Hf2MoAl (space group P4/mmm, tetragonal) was studied in ML-DFT-r2SCAN, where its states at the Fermi level equals 0.525 per eV per atom. SrLa10Sb4Se4N2 (space group Pmm2, orthorhombic) was studied in ML-r2SCAN+rVV10, where its states at the Fermi level equals 0.476 per eV per atom. Within ML-DFT-r2SCAN, NiNb2Ir (space group Ama2) is found to have a states at the Fermi level of 0.74 per eV per atom. FeCrBO5 (space group C2/c, monoclinic) was studied in ML-r2SCAN+U, where its states at the Fermi level equals 0.109 per eV per atom. Within ML-DFT-r2SCAN, AlGe6Pt14Rh (space group P-3m1, trigonal) is found to have a states at the Fermi level of 0.321 per eV per atom. Within ML-DFT-r2SCAN, Ba4PdAu3 (space group Pmm2, orthorhombic) is found to have a states at the Fermi level of 0.668 per eV per atom. Hg2LuRhO6 (space group P2_1/c, monoclinic) was studied in ML-DFT-r2SCAN, where its states at the Fermi level equals 0.293 per eV per atom. Zr2TiSi4SbSe (space group Amm2) was studied in ML-DFT-r2SCAN, where its states at the Fermi level equals 0.219 per eV per atom. Within ML-DFT-r2SCAN, Yb2NiAg3B7 (space group Ama2, orthorhombic) is found to have a states at the Fermi level of 0.635 per eV per atom. Within ML-DFT-r2SCAN, MgIrIn2 (space group Pnma, orthorhombic) is found to have a states at the Fermi level of 0.244 per eV per atom. Within ML-DFT-r2SCAN, TbCuPt (space group P63mc) is found to have a states at the Fermi level of 0.469 per eV per atom. LaSn5 (space group F-43m, cubic) was studied in ML-DFT-r2SCAN, where its states at the Fermi level equals 0.537 per eV per atom. Zr6Zn5In (space group Immm) was studied in ML-DFT-r2SCAN, where its states at the Fermi level equals 0.540 per eV per atom. Within ML-DFT-r2SCAN, Ag5Sn6Al (space group Immm, orthorhombic) is found to have a states at the Fermi level of 0.364 per eV per atom. Ti12Zn3AsPd2 (space group P-42_1m, tetragonal) was studied in ML-DFT-r2SCAN, where its states at the Fermi level equals 0.78 per eV per atom. PrZrIr (space group Pnma, orthorhombic) was studied in ML-DFT-r2SCAN, where its states at the Fermi level equals 0.90 per eV per atom. Fe6Ni4P3S2 (space group Cmcm) was studied in ML-DFT-r2SCAN, where its states at the Fermi level equals 0.420 per eV per atom. Within ML-DFT-r2SCAN, MnSb3S6 (space group P-31c, trigonal) is found to have a states at the Fermi level of 0.246 per eV per atom. ZrZnCo4 (space group F-43m) was studied in ML-DFT-r2SCAN, where its states at the Fermi level equals 1.09 per eV per atom. In4C2Br5 (space group Immm, orthorhombic) was studied in ML-r2SCAN+rVV10, where its states at the Fermi level equals 0.136 per eV per atom. Within ML-DFT-r2SCAN, Sc2TiZn2FeCu2 (space group Cmc21) is found to have a states at the Fermi level of 0.74 per eV per atom. Sr8Mg2Ga (space group C2/m, monoclinic) was studied in ML-DFT-r2SCAN, where its states at the Fermi level equals 0.81 per eV per atom. Within ML-DFT-r2SCAN, Sr2Pd3Cr4B (space group P-4m2, tetragonal) is found to have a states at the Fermi level of 0.406 per eV per atom. GeAl (space group P-3m1, trigonal) was studied in ML-r2SCAN+rVV10, where its states at the Fermi level equals 0.125 per eV per atom.